ML estimates (not first-principles results).

Ag<sub>4</sub>HgSi<sub>2</sub>Te<sub>7</sub> (space group Cc, #9) / ML-r²SCAN / energy of formation including the spin-orbit interaction -0.1 eV per atom
Al7BiTl2 (space group I4/mmm) / ML-r²SCAN / energy of formation including the spin-orbit interaction 0.1 eV per atom
La<sub>6</sub>Ge<sub>8</sub>Sb<sub>2</sub>Se<sub>11</sub> (space group P6<sub>3</sub>mc, #186) / ML-r²SCAN+rVV10 / energy of formation including the spin-orbit interaction -1.3 eV per atom
Si<sub>4</sub>NiAgPtW (space group P4/nmm, #129) / ML-r²SCAN / energy of formation including the spin-orbit interaction -0.2 eV per atom